Machine-learning estimates, not calculations

Calculations on interstitial Ni paired with one C atom in an interstitial position at nearest-neighbour distance in o-HfO2 (Pca21) with ML-HSE06 (remark: shallow levels aren't counted) yield a ε(+4/+1) − E_V of 3.04 eV. Calculations on Pd in place of one Si atom beside Cl at a Si site in Si-I with ML-HSE06 yield a binding energy evaluated at the valence band's top of 1.14 eV. Calculations on interstitial Hf atoms, q = +2 in Ge (diamond-cubic) with ML-estimated r2SCAN yield a migration barrier of 1.55 eV. With ML-predicted HSE06, we obtain for a single Zn atom replacing Ga and the Si_In substitutional defect on neighbouring sites in CuAu-I ordered InGaAs2 (P-4m2) (an ordered alloy) a neutral-state association energy of 0.94 eV. Calculations on the C_Sn-F_O complex in rutile SnO2 (P42/mnm) with ML-HSE06 (remark: shallow levels aren't counted) yield a ε(+2/+1) referenced to the valence band edge of 0.25 eV. Calculations on S migration by the vacancy mechanism in SiC (P63mc) (4H, on C's site, paired with a vacancy of C, charge +2) with surrogate HSE06 yield a diffusion barrier of 4.59 eV. Calculations on an Y atom occupying a Ga site beside La in place of one Ga atom in InGaZnO4 (P2/m) (an ordered alloy) with ML-estimated HSE06 yield a binding energy of the neutral pair of 0.1 eV. Calculations on Ca replacing a Si atom paired with Sn replacing a Si atom in α-quartz SiO2 (P3221) with surrogate HSE06 (remark: shallow levels aren't counted) yield a 0/-1 transition level relative to the CBM (downward) of 4.94 eV. Calculations on the P_O-V_O pair with charge 0 in BeO (P63mc) (wurtzite) with ML-r2SCAN yield a hopping barrier for long-range diffusion of 4.63 eV. Calculations on a fluorine interstitial beside an oxygen vacancy in fluorite CeO2 with ML-estimated HSE06 yield a binding energy (positive if they attract) (v_O(+2) + F_i(0) → v_O–F_i(+2)) of 0.71 eV. Calculations on W replacing a Ga atom beside F substituting for O in beta-Ga2O3 (C2/m) with ML-predicted HSE06 (remark: shallow levels aren't counted) yield a +4/+3 level relative to the VBM of 1.4 eV. Calculations on a Ni_i interstitial beside Zr substituting for O in monoclinic ZrO2 with estimated HSE06 (remark: shallow levels aren't counted) yield a +4/+2 level, VBM-referenced of 2.9 eV. With ML-HSE06, we obtain for Ga replacing a Si atom paired with P on the N site in β-Si3N4 (P63/m) a binding energy in the neutral charge state of 1.38 eV. With estimated HSE06, we obtain for Al on the Ga sublattice immediately neighbouring an extra Co atom between lattice sites in α-GaN a binding energy (positive if they attract) (between neutral defects) of 0 eV. With estimated HSE06, we obtain for Sc on Al's site next to interstitial vanadium (V, which isn't a vacancy) in α-Al2O3 (R-3c) a pairing energy (Sc_{Al}⁻¹ + vanadium_{i}⁻¹ -> (Sc_{Al}–vanadium_{i})⁻², isolated defects minus complex) of 1.56 eV. Calculations on the Ba_Ti-Be_Ti pair in anatase TiO2 with surrogate HSE06 yield a binding energy for all-neutral constituents of 1.04 eV. Calculations on the F_C-Ni_C complex in diamond with ML-HSE06 (remark: shallow levels aren't counted) yield a transition level above valence band (+1/0) of 1.88 eV. With ML-estimated HSE06, we obtain for a complex of beryllium substituting for zirconium and tin substituting for silicon in zircon, ZrSiO4 a neutral complex dissociation energy of 0.97 eV. Calculations on the La_B-Mg_B pair in hexagonal BN with estimated HSE06 yield a complex binding energy, La_B(+1) + Mg_B(+1) → La_B–Mg_B(+2) of 1.62 eV. Calculations on a Mn atom at an interstitial site beside a Li_Al substitution in wurtzite AlN (P63mc) with ML-predicted HSE06 (remark: shallow levels aren't counted) yield a 0/-1 ionization level above the VBM of 3.36 eV. With ML-predicted r2SCAN, we obtain for the -1 state of interstitial B in ZnO (P63mc) (wurtzite) an energy barrier for diffusion (excluding formation) of 1.32 eV. Calculations on vanadium in an interstitial position paired with Sr at the Si position in hafnium(IV) silicate (I41/amd) with surrogate hybrid DFT (HSE06) (remark: shallow levels aren't counted) yield a transition level below conduction band (-1/-2) of 1.4 eV. Calculations on the nearest-neighbour configuration of a single Au atom replacing Si and an extra Fe atom between lattice sites in SiGe, ordered as zinc blende (the real alloy is random) with ML-predicted HSE06 yield a pair binding energy at total charge 0 of 0.82 eV. Calculations on the Na_Hf-Ti_Zr pair in HfZrO4 (Pc) (an ordered alloy) with surrogate HSE06 yield a neutral binding energy of 0.45 eV. With estimated HSE06, we obtain for the nearest-neighbour configuration of Mg occupying one La site and a single La vacancy in hexagonal La2O3 (remark: shallow levels aren't counted) a ε(-1/-2) − E_V of 1.21 eV. With surrogate HSE06, we obtain for Ba on Al's site next to interstitial Cu in rhombohedral LaAlO3 (R-3c) (remark: shallow levels aren't counted) a 0/-2 level below the conduction band minimum of 0.28 eV. With ML-HSE06, we obtain for a nearest-neighbor pair of a Cl atom at an interstitial site and Lu in place of one Sn atom in romarchite (SnO) a binding energy of the neutral pair of 1.32 eV. With ML-estimated HSE06, we obtain for Sn substituting for In as a nearest neighbour of a single C atom replacing In in bixbyite In2O3 (remark: shallow levels aren't counted) a thermodynamic charge transition level (+3/+2) from the valence band of 0.15 eV. Calculations on the first-neighbour pair formed by the Na_Zn substitutional defect and C at a site normally held by Zn in ZnTe (F-43m) with ML-HSE06 (remark: shallow levels aren't counted) yield a +1/-1 thermodynamic level (from VBM) of 1.08 eV. With ML-predicted HSE06, we obtain for a complex of the Mn_i defect and Cd substituting for Sc at nearest-neighbour separation in bixbyite Sc2O3 (remark: shallow levels aren't counted) a thermodynamic -1/-2 level above the valence band of 5.33 eV.